## WMnP2 (space group P21/m)
ML-r2SCAN results
intrinsic resistivity at 300 K: 68 μΩ·cm

## GeRuTm (space group #62)
ML-r2SCAN results
intrinsic resistivity at 300 K: 71 μΩ·cm